Learned estimates of DFT results for real and hypothetical materials (not calculations).

| Formula | Symmetry | System | Method | Remark | Result |
|---|---|---|---|---|---|
| Cs$_2$MgBeAs$_2$ | No. 72 | oxygen substituting for arsenic, growth conditions most conducive to defect formation | ML-r2SCAN with HSE06 band edges | further charges may be stable | E$_f$(q = +1, E$_F$ = E$_{VBM}$) 0.74 eV |
| AgSn$_2$SiP$_4$ | No. 42 | - | ML-r2SCAN | - | reflectance at a wavelength of 633 nm 35.8 % |